ML-r²SCAN predicts that Mg2Y3Ca (P4/mmm) has an Im(ε) at 633 nm of 13.8.
ML-r²SCAN gives Au4MgHf (C2/m) an Im(ε) at 633 nm of 16.4.
ML-r²SCAN predicts that Au3GaAl12Mg3Y2 (P-6m2) has an Im(ε) at 633 nm of 31.1.
ML-r²SCAN gives Os12La2Si7 (P-6) an Im(ε) at 633 nm of 19.2.
ML-r²SCAN predicts that AgPdBaB (P4/nmm) has an Im(ε) at 633 nm of 9.7.
ML-r2SCAN+rVV10 predicts that Sr4Co2Si2Au4S9 (I4/mmm) has an Im(ε) at 633 nm of 5.0.
ML-r²SCAN predicts that Nb2Pd6Te (P-3m1) has an Im(ε) at 633 nm of 25.2.
ML-r²SCAN predicts that Mo2CuCoLa (P4/nmm) has an Im(ε) at 633 nm of 29.3.